Within an ML model of the study of adsorption in HSE06 (starting from r2SCAN+rVV10's structures), the (01-15) face of rhombohedral NbV2C2 [R-3m, #166] is found to have a DFT-HSE06 adsorption energy of atomic sulfur of -2.95 eV.
Within ML-r2SCAN+rVV10, triclinic MnAl4Zn7Te3Se11 [P-1, #2] (temperature: 300) is found to have a Tr(κL)/3 of the isotopically pure material at 300 K (BTE, r2SCAN functional) of 6.2 W m-1 K-1.
monoclinic La7Y5Nb4O28 [Pm, #6] was studied in ML-HSE06, where its estimated energy gap equals 4.57 eV.
Within ML-r2SCAN, the (201) face of monoclinic ordered Zr0.75Ti0.25C [C2/m, #12] is found to have a workfunction of 3.83 eV.